# Approximate values from a learned model for real and hypothetical materials

When Nb(110) on Al2SiO5(101) (andalusite structure) is calculated with ML-r²SCAN+rVV10 (remark: this method failed a lab check), the interfacial work of separation is 1.4 J/m^2.

When a nitrogen-for-selenium substitution in GaSe [#160] is calculated with ML-r²SCAN+rVV10 with HSE06 band edges (remark: further charges may be stable), the (0/-1) thermodynamic transition level above the valence band edge is 0.2 eV.

We ran ML-DFT (r2SCAN) on a dilute Ba impurity in Mo [#217] and found that its solution energy relative to the elemental solute is 6.4 eV.

We ran ML-r²SCAN+rVV10 on bilayer Sb2Te2S (remark: this method failed a lab check) and found that its work of adhesion is 0.31 J/m^2.

We ran ML-DFT (r2SCAN) on a (010)-oriented surface of RuONCl$_3$ [#63] and found that its specific surface energy is 0.0 J/m^2.

When Ca$_3$Mg$_9$Be$_6$Hg$_3$Sb$_{38}$ [#5] is calculated with ML-hybrid DFT (HSE06), the predicted band-gap energy is 0.9 eV.

We ran ML-r²SCAN+rVV10 on Ge$_{26}$Sb$_{17}$Te$_{38}$Se$_{19}$ glass (remark: a learned potential made the glass) and found that its energy of formation from the elements is 0.0 eV atom⁻¹.

When Pt7Cu on α-Ga2O3(0001) is calculated with ML-DFT (r2SCAN), the interfacial energy is 1.7 J/m^2.

We ran ML-DFT (r2SCAN) on Ru$_2$MoSi [#123] and found that its formation energy is -0.4 eV atom⁻¹.

We ran ML-r²SCAN+rVV10 on Sb$_{41}$As$_{11}$Se$_{48}$ glass (remark: a learned potential made the glass) and found that its volumetric mass density is 5.3 g cm⁻³.

When the Ba(110)–wolframite-type ZnWO$_4$(010) interface is calculated with ML-r²SCAN+rVV10 (remark: this method failed a lab check), the interfacial work of separation is 1.6 J/m^2.

When β-AlIn0.25Ga0.75O3/β-Al1.5In0.5O3 on β-In0.25Ga1.75O3(010) is calculated with an ML model of a dielectric-dependent hybrid+SOC (remark: this method failed a lab check), the ΔE$_v$ (first layer relative to the second layer) is 0.2 eV.

When Ru(0001) on KMgF3(110) (cubic perovskite structure) is calculated with ML-r²SCAN+rVV10 with HSE06 band edges, the Schottky barrier Φ$_n$ is 3.6 eV.

We ran ML-r²SCAN on a learned potential's paths on copper diffusion via vacancies in Cu$_2$CdSiSe$_2$S$_2$ [#5] (ion charge: 1, path: the easiest) and found that its migration energy is 0.9 eV.

We ran ML-r²SCAN with HSE06 band edges on Rh/AlGaN$_2$(0001) (remark: this method failed a lab check) and found that its Schottky barrier Φ$_n$ is 2.6 eV.

We ran ML-DFT (r2SCAN) on Fe3La on amorphous Al2O3 (remark: a learned potential made the glass; this method failed a lab check) and found that its effective work function is 3.5 eV.

When a (110)-oriented surface of AcGaO$_3$ [#221] (from the bulk band edges) is calculated with ML-hybrid DFT (HSE06), the ionization energy is 7.4 eV.

We ran ML-DFT (r2SCAN) on Cs$_4$ZnBeSn$_2$Te$_8$ [#9] (temperature: 300) and found that its average LTC at 300 K excluding isotope scattering, from r2SCAN Boltzmann transport calculations is 0.26 W m-1 K-1.

We ran ML-DFT (r2SCAN) on a largely disordered Zr$_3$Ti/Al$_2$O$_3$ gate stack, with 4.5 O/nm² at the interface (remark: a learned potential made the glass) and found that its unrelaxed work of separation is 3.0 J/m^2.

When Y$_4$Zr$_5$CO$_{18}$ [#6] is calculated with ML-hybrid DFT (HSE06), the predicted band-gap energy is 5.3 eV.

When a (111)-oriented surface of pyrite-type OsO$_2$ is calculated with ML-RPBE, the ΔE_OH* (RPBE) is 0.3 eV.

We ran ML-DFT (r2SCAN) on the (0001) surface of Ba3SrPt3 [R-3] and found that its specific surface energy is 0.4 J/m^2.

We ran an ML model of a learned potential on 43.4SiO$_2$-42.3SrO-5.8Al$_2$O$_3$-8.5MgO glass (mol%) and found that its volumetric mass density is 3.4 g cm⁻³.

We ran ML-RPBE on a (40$\bar{1}$)-oriented surface of Ca$_3$PdGe$_3$ [#12] and found that its ΔE_CH$_3$* (RPBE) is 0.6 eV.